{"formula": "lithium calcium chloride (LiCa2Cl5)", "sg": "C2/c", "xc": "ML-r2SCAN shifted to the HSE06 gap + SOC", "Abbe value": 45.2}